These calculated values have been blurred a little, so none is exact

Compound, System, Functional, Remark, Result
polar orthorhombic HfO2, single Mg atom replacing Hf with substitutional Ta on the Hf site as its nearest neighbour, approximate HSE06, some electrons of Mg_Hf–Ta_Hf(-5) may be the host's own; Mg_Hf–Ta_Hf(-5) may not be converged, -2/-5 level relative to the VBM 5.55 eV
monoclinic ZrO2, substitutional Sr on the Zr site as a nearest neighbour of substitutional Al on the Zr site, approximate HSE06, the host may rearrange around Al_Zr–Sr_Zr(0); the host may rearrange around Al_Zr–Sr_Zr(-1), ε(0/-1) − E_V 0.54 eV
w-AlN, interstitial H, approximate HSE06, -, location of ε(+1/-1) above the valence band edge 3.28 eV